Surrogate-model predictions for real and hypothetical materials (not first-principles results).

compound, symmetry, method, result
Rh2Zn2Mg, P4/mbm, ML-r²SCAN, reflectance (550 nm) 52.7 %
CsNaSe, P4/nmm, ML-r²SCAN+rVV10 shifted to the HSE06 gap, birefringence at long wavelengths 0.0135